* Y4PdAl3 in P4/mmm, (111) surface: ML-DFT-r2SCAN surface energy γ 1.3 J m⁻²
* molybdenum mononitride (10-10) contact on Na2HgO2(110): ML-r2SCAN+rVV10 with HSE06 band edges (remark: this method failed a lab check) barrier height ΦBn 0.3 eV
* FeMg2Pt2 in Immm, no. 71: ML-DFT-r2SCAN bulk modulus 119 GPa
* Cmcm LaRh(001) on P42/nmc HfO2(101): ML-r2SCAN+rVV10 (remark: this method failed a lab check) interface separation energy 1.5 J m⁻²
* CoPS (cobalt phosphosulphide) in Pca21, no. 29, v(S): ML-DD-RSH-CAM (remark: further charges may be stable) acceptor ionization energy (0/-) 1.5 eV
* gallium(010)–calcium oxide (001) interface: ML-r2SCAN+rVV10 with HSE06 band edges barrier height ΦBn 2.9 eV
* non-crystalline Sc–Ge–Se–S (9 at.% Sc, 45 at.% Ge, 13 at.% Se and 33 at.% S): an ML model of a learned potential mass density (ρ) 3.9 g/cm3
* non-crystalline silicon tantalum oxide (Ta/(Si+Ta) = 0.03): an ML model of a learned potential mass density (ρ) 2.3 g/cm3
* Na5MnO4 in Pmn21: ML-r2SCAN+U and HSE06 electronic part of the relative permittivity (εel) 2.9
* ZrVSi on Si(001): ML-r2SCAN with HSE06 band edges (remark: this method failed a lab check) barrier height ΦBn 0.3 eV
* AlAsGe2Si2 in P3m1, no. 156: ML-DFT-r2SCAN r2SCAN electronic dielectric constant 12
* B2Ga2Mn in I-42d, no. 122, (101) surface plane: ML-DFT-r2SCAN E_vac − EF 4.5 eV
* CdS (cadmium monosulfide) in Fm-3m, no. 225, Tm(Cd), in the growth that favours it most: ML-r2SCAN with HSE06 band edges (remark: further charges may be stable) formation energy (EF = Eg/2) -1.0 eV
* BaCuLa2O5 in P4/mbm, no. 127, (310) surface plane: ML-r2SCAN+rVV10 VBM depth below vacuum 3.9 eV
* HfLiNi2Te2 in P63/mmc, no. 194: ML-DFT-r2SCAN shear modulus μ 32 GPa
* As2F8LiNa in C2, no. 5: ML-DFT-HSE06 predicted VBM–CBM gap 6.7 eV